ML estimates (not simulated directly):

With ML-r2SCAN meta-GGA, we obtain for amorphous Si84Sc16 oxynitride with 10% N (remark: a learned potential made the glass) an estimated band gap including tail states of 3.73 eV.